Within ML-DFT-r2SCAN, an amorphous SiO$_2$/HfO$_2$ gate stack with 75% Po–25% Ba oxide dipole layer (remark: a learned potential made the glass; this method failed a lab check; the HfO2 is largely crystalline) is found to have a ΔVt of -1.05 V.
an amorphous SiO$_2$/HfO$_2$ gate stack with 50% Ba–50% Pa oxide dipole layer was studied in ML-DFT-r2SCAN (remark: a learned potential made the glass; this method failed a lab check; the HfO2 is largely crystalline), where its ΔVt equals -0.69 V.
Within ML-DFT-r2SCAN, an amorphous SiO$_2$/HfO$_2$ gate stack with 50% Be–50% Sr oxide dipole layer (remark: a learned potential made the glass; this method failed a lab check; the HfO2 is largely crystalline) is found to have a ΔVt of -0.66 V.
an amorphous SiO$_2$/HfO$_2$ gate stack with 75% Sn–25% C oxide dipole layer was studied in ML-DFT-r2SCAN (remark: a learned potential made the glass; this method failed a lab check; the HfO2 is largely crystalline), where its ΔVt equals -0.08 V.
an amorphous SiO$_2$/HfO$_2$ gate stack with 75% Cs–25% P oxide dipole layer was studied in ML-DFT-r2SCAN (remark: a learned potential made the glass; this method failed a lab check; the HfO2 is largely crystalline), where its ΔVt equals -1.81 V.
an amorphous SiO$_2$/HfO$_2$ gate stack with 50% B–50% Sc oxide dipole layer was studied in ML-DFT-r2SCAN (remark: a learned potential made the glass; this method failed a lab check; the HfO2 is largely crystalline), where its ΔVt equals -0.17 V.
Within ML-DFT-r2SCAN, an amorphous SiO$_2$/HfO$_2$ gate stack with 75% La–25% Mo oxide dipole layer (remark: a learned potential made the glass; this method failed a lab check; the HfO2 is largely crystalline) is found to have a ΔVt of -0.52 V.
an amorphous SiO$_2$/HfO$_2$ gate stack with 50% B–50% Ta oxide dipole layer was studied in ML-DFT-r2SCAN (remark: a learned potential made the glass; this method failed a lab check; the HfO2 is largely crystalline), where its ΔVt equals -0.22 V.
Within ML-DFT-r2SCAN, an amorphous SiO$_2$/HfO$_2$ gate stack with 75% Gd–25% Nb oxide dipole layer (remark: a learned potential made the glass; this method failed a lab check; the HfO2 is largely crystalline) is found to have a ΔVt of -0.30 V.
Within ML-DFT-r2SCAN, a stack with As oxide between amorphous SiO$_2$ and amorphous HfO$_2$ (remark: a learned potential made the glass; this method failed a lab check; the HfO2 is largely crystalline) is found to have a ΔVt of -0.44 V.
an amorphous SiO$_2$/HfO$_2$ gate stack with 75% Mg–25% Na oxide dipole layer was studied in ML-DFT-r2SCAN (remark: a learned potential made the glass; this method failed a lab check; the HfO2 is largely crystalline), where its ΔVt equals -0.75 V.
an amorphous SiO$_2$/HfO$_2$ gate stack with 75% B–25% C oxide dipole layer was studied in ML-DFT-r2SCAN (remark: a learned potential made the glass; this method failed a lab check; the HfO2 is largely crystalline), where its ΔVt equals -0.28 V.
Within ML-DFT-r2SCAN, the amorphous SiO$_2$/HfO$_2$ interface with 10.9×10¹⁴ cations per cm² (50% Nd, 50% Sc) added as an oxide layer (remark: a learned potential made the glass; this method failed a lab check; the HfO2 is largely crystalline) is found to have a ΔVt of -0.38 V.
Within ML-DFT-r2SCAN, an amorphous SiO$_2$/HfO$_2$ gate stack with 75% Ti–25% Tl oxide dipole layer (remark: a learned potential made the glass; this method failed a lab check; the HfO2 is largely crystalline) is found to have a ΔVt of -0.35 V.
Within ML-DFT-r2SCAN, an amorphous SiO$_2$/HfO$_2$ gate stack with 50% Ac–50% Sn oxide dipole layer (remark: a learned potential made the glass; this method failed a lab check; the HfO2 is largely crystalline) is found to have a ΔVt of -0.40 V.
the amorphous SiO$_2$/HfO$_2$ interface with 3.6×10¹⁴ cations per cm² (50% Mg, 50% C) added as an oxide layer was studied in ML-DFT-r2SCAN (remark: a learned potential made the glass; this method failed a lab check; the HfO2 is largely crystalline), where its ΔVt equals -0.40 V.
Within ML-DFT-r2SCAN, an amorphous SiO$_2$/HfO$_2$ gate stack with 75% V–25% Ga oxide dipole layer (remark: a learned potential made the glass; this method failed a lab check; the HfO2 is largely crystalline) is found to have a ΔVt of -0.11 V.
an amorphous SiO$_2$/HfO$_2$ gate stack with 75% Li–25% Mg oxide dipole layer was studied in ML-DFT-r2SCAN (remark: a learned potential made the glass; this method failed a lab check; the HfO2 is largely crystalline), where its ΔVt equals -0.75 V.
amorphous SiO2/HfO2 with an oxide layer of 75% Nb and 25% Eu was studied in ML-DFT-r2SCAN (remark: a learned potential made the glass; this method failed a lab check; the HfO2 is largely crystalline), where its ΔVt equals -0.21 V.
an amorphous SiO$_2$/HfO$_2$ gate stack with 75% Ti–25% Sm oxide dipole layer was studied in ML-DFT-r2SCAN (remark: a learned potential made the glass; this method failed a lab check; the HfO2 is largely crystalline), where its ΔVt equals -0.16 V.
an amorphous SiO$_2$/HfO$_2$ gate stack with 75% Ac–25% Al oxide dipole layer was studied in ML-DFT-r2SCAN (remark: a learned potential made the glass; this method failed a lab check; the HfO2 is largely crystalline), where its ΔVt equals -0.48 V.
Within ML-DFT-r2SCAN, an amorphous SiO$_2$/HfO$_2$ gate stack with 50% V–50% Ti oxide dipole layer (remark: a learned potential made the glass; this method failed a lab check; the HfO2 is largely crystalline) is found to have a ΔVt of -0.21 V.
an amorphous SiO$_2$/HfO$_2$ gate stack with 75% Na–25% V oxide dipole layer was studied in ML-DFT-r2SCAN (remark: a learned potential made the glass; this method failed a lab check; the HfO2 is largely crystalline), where its ΔVt equals -1.34 V.
amorphous SiO2/HfO2 with an oxide layer of 75% U and 25% Mo was studied in ML-DFT-r2SCAN (remark: a learned potential made the glass; this method failed a lab check; the HfO2 is largely crystalline), where its ΔVt equals -0.25 V.